ML-r2SCAN+rVV10 with HSE06 band edges gives face-centered cubic palladium(111) on top of α-GaGeTe(0001) (remark: this method failed a lab check) an electron barrier of 0.54 eV.
ML-r2SCAN+rVV10 predicts that melt-quenched amorphous Sn₂₅.₆Al₇.₆Ge₁.₄O₆₅.₄ (remark: a learned potential made the glass) has a Young's modulus of 136 GPa.